Wherever a method is named below, the value is a machine-learned estimate of what it would give, not a calculation or measurement. Some random noise has been added.

Within ML-predicted HSE06, the total neutral-cluster binding energy for a dopant-vacancy complex of composition SSnV in Si comes to 3.93 eV.
The ML-predicted HSE06 result for the defect-defect binding energy of the Sr-on-Si substitution directly beside In occupying one Si site in Si (remark: all defects neutral) is about 1.1 eV.
If you need the cluster binding energy (isolated neutral vacancy and dopants minus the neutral cluster) for a vacancy whose nearest neighbours include four Sb in Ge, ML-predicted HSE06 gives 5.9 eV.
For an interstitial Nb atom and Hf on the Si sublattice on neighbouring sites in SiGe, ordered as zinc blende (the real alloy is random), the complex binding energy (sum of the two neutral formation energies minus that of the neutral pair) at the ML-predicted HSE06 level of theory is 1.1 eV.
The predicted interstitial-to-cluster binding energy for Au at an interstitial site attached to a cluster of one N substituted next to a vacancy in germanium (remark: all defects neutral), using ML-predicted HSE06, is about 4.4 eV.
We report the ML-predicted HSE06 binding energy (energy released when two neutral defects form a neutral pair) for the 1NN complex of a substitutional F atom with an extra Li atom between lattice sites in Si (Fd-3m) as 1.86 eV.
This section concerns the first-neighbour pair formed by C at a site normally held by Si and a single Sc interstitial in Si (Fd-3m), whose binding energy (cost of moving the two defects far apart, all species neutral) in ML-predicted HSE06 is 0.3 eV.
Using ML-predicted HSE06, we find that the pair stabilization energy (energy saved by combining two neutral defects into a neutral complex) for the 1NN complex of Ga at a site normally held by Si with Zn on the Si sublattice in SiGe is about 0.04 eV.
For the pair binding strength (energy by which the neutral pair lies below its separate neutral constituents) for the first-neighbour pair formed by Ag substituting for Si and W on the Si sublattice in SiGe, ordered as zinc blende (the real alloy is random), the ML-predicted HSE06 value is about 0.2 eV.
The ML-predicted HSE06 result for the overall cluster binding energy (all species neutral, positive when more stable than the fully separated parts) of a cluster of two S and one C substituted next to a vacancy in Ge (Fd-3m) is 4.91 eV.
According to ML-predicted HSE06, the binding energy (cost of moving the two defects far apart, all species neutral) for an extra Nb atom between lattice sites and an interstitial Ag atom on neighbouring sites in germanium equals 0.5 eV.
